Neural-network predictions for possibly hypothetical materials (not simulated directly)

Calculations on a (20$\bar{3}$) slab of ZnGa$_{2}$GeAsP$_{3}$ (space group Cm) with an ML model of the study of adsorption in HSE06 (starting from r²SCAN's structures) yield an adsorption energy E$_{ads}$ of H at the HSE06 level of -0.28 eV.

Calculations on NdCrO$_{4}$ (space group I4$_{1}$22) with ML-r²SCAN+U yield a G of 41.8 GPa.